Estimated by a model fitted to DFT

Within estimated HSE06, the Cu interstitial as a nearest neighbour of an interstitial C atom in monoclinic HfO2 (P21/c) (remark: shallow levels aren't counted) is found to have a transition level above valence band (+3/+1) of 2.68 eV.